These calculated values have been blurred a little, so none is exact.

Result for interstitial phosphorus diffusion in fluorite-type calcium fluoride (Fm$\bar{3}$m, charge state +5) (remark: 7 of the search's elastic bands or relaxations gave no result, which could hide a lower path; In r2SCAN a form with the displaced host atom further from the guest, or the host further rearranged, lies up to 0.1 eV below the lowest compact form; In r2SCAN the search met a form with two or more host atoms on other elements' sites, 2.6 eV under the path's top), approximate HSE level, migration barrier (in all three dimensions): 3.17 eV.
The migration barrier (in all three dimensions) that approximate r²SCAN assigns to vacancy-assisted diffusion of substitutional boron on carbon sites in rock-salt tantalum carbide (Fm$\bar{3}$m) is about 4.16 eV.
The approximate HSE data give the migration barrier (in all three dimensions) for Li migration by the interstitial mechanism in Ge (Fd-3m, diamond-cubic, charge +1) as about 0.45 eV.
With the approximate r²SCAN functional, the migration barrier (in all three dimensions) for vacancy-assisted diffusion of substitutional antimony on arsenic sites in zinc-blende aluminum arsenide (F$\bar{4}$3m, charge state -1) works out to about 2.65 eV.
This section concerns Pt migration by the interstitial mechanism in ZrO2 (P21/c, monoclinic, charge 0) (remark: The lowest form's or the saddle's largest moves, in the smaller cell and then in HSE06, add up to over 0.8 Å, so HSE06's value is less sure), whose migration barrier (within the (1 0 0) plane) in approximate r²SCAN is about 2.66 eV.
The predicted migration barrier (along [0 0 1]) for interstitial molybdenum diffusion in corundum alumina (R$\bar{3}$c, charge state +2, unpaired electrons: 2) (remark: 1 of the search's elastic bands or relaxations gave no result, which could hide a lower path), using approximate r²SCAN, is about 3.5 eV.
The migration barrier (along [0 0 1]) that approximate HSE assigns to interstitial gallium diffusion in α-quartz germanium dioxide (P3$_1$21, charge state +3) is 0.61 eV.
This section concerns vacancy-assisted diffusion of substitutional nickel on magnesium sites in rock-salt magnesium oxide (Fm$\bar{3}$m, charge state -2, unpaired electrons: 2), whose migration barrier (in all three dimensions) in approximate HSE is about 2.12 eV.
For vacancy-assisted diffusion of substitutional tin on gallium sites in zinc-blende gallium phosphide (F$\bar{4}$3m, charge state -2), we find the approximate HSE migration barrier (in all three dimensions) to be about 2.5 eV.
